Estimates for ideal, clean interfaces

Q: What does ML-r²SCAN+rVV10 give for tetragonal Co2B(101) grown on cubic Li2Te(111) (remark: this method failed a lab check: work of separation)?
A: The work of separation is 1.18 J/m².

Q: What does ML-r²SCAN+rVV10 give for orthorhombic NiGe(011) grown on orthorhombic PtF4(110) (remark: this method failed a lab check: work of separation)?
A: The work of separation is 2.01 J/m².

Q: What does ML-r²SCAN+rVV10 give for fcc Cu(100) grown on cubic Cu3Au(111)?
A: The work of separation is 3.12 J/m².

Task: estimate the ML-r²SCAN+rVV10 result for cubic Laves phase LuIr2(100) grown on CsCl-type ErMg(100).
Answer: work of separation 4.21 J/m²

Q: What does ML-r²SCAN+rVV10 give for P4/nmm CuMnAs(001) on Cmcm Hf3AlN(001)?
A: The work of separation is 3.39 J/m².

Q: What does ML-r²SCAN+rVV10 give for Pnma Pt2Ge3(001) on F-43m GaAs(110) (remark: this method failed a lab check: work of separation)?
A: The work of separation is 1.3 J/m².

Task: estimate the ML-r²SCAN+rVV10 result for antiferroelectric PbZrO3(100) grown on cubic TiNiSn(110).
Answer: work of separation 1.29 J/m²

Task: estimate the ML-r²SCAN+rVV10 result for Fm-3m RbCl(100) on Fm-3m CaTe(100).
Answer: work of separation 0.52 J/m²